Estimates from a network trained on simulations for materials that may not exist.

Calculations on Ti at infinite dilution in face-centered cubic Ru with ML-DFT (r2SCAN) yield a solution energy referenced to the solute's elemental chemical potential of -1.47 eV.
With an ML model of a dielectric-dependent hybrid + SOC, we obtain for a SrSnO3/LaScO3 heterostructure, coherently strained to (001)-oriented AgNbO3 (remark: this method failed a lab check) a valence band discontinuity ΔEv (positive if higher in SrSnO3) of -0.84 eV.
With ML-r2SCAN+rVV10, we obtain for a Ga(010)/LiYF4(112) (scheelite type) stack (remark: this method failed a lab check) a reversible work per unit area to separate the interface into two free surfaces of 0.32 J/m^2.
Calculations on ZrTiAs (zirconium titanium arsenide) (I4/mmm, #139) with ML-r2SCAN+rVV10 yield a bulk modulus K of 150 GPa.
Calculations on the Rh2P/Si(110) interface with ML-DFT (r2SCAN) yield an interface energy of 0.04 J/m^2.
With ML-HSE06, on the structure from r2SCAN+rVV10, we obtain for BaCeO3 (barium cerium oxide) (P21/m, #11) an electronic contribution to the relative permittivity at the HSE06 level of 4.05.
Calculations on Li2Mg4Ga2Te8Se8S (P4/m) with ML-r2SCAN+rVV10 yield a formation energy per atom of -0.73 eV/atom.
Calculations on intermetallic Ti2VMo2 (P-1, #2) with ML-DFT (r2SCAN) yield an ωp of 3.48 eV.
Calculations on Ge1 O3 Ru1 (P21/c, #14) with ML-hybrid DFT (HSE06) yield a formation energy per atom of -1.23 eV/atom.
Calculations on a Na0.5K0.5TaO3/AgTaO3 heterostructure, coherently strained to (001)-oriented LaAl0.25Sc0.75O3 with an ML model of a dielectric-dependent hybrid + SOC (remark: this method failed a lab check) yield a valence band discontinuity ΔEv (positive if higher in K0.5Na0.5TaO3) of -0.64 eV.
With ML-DFT (r2SCAN), we obtain for intermetallic Zn14Cr12Ga7Fe (P21/m, #11) a bulk modulus K of 96 GPa.
With ML-r2SCAN+rVV10, we obtain for TlHgF3 (thallium mercury fluoride) (Pnma, #62) a rigidity modulus of 11.5 GPa.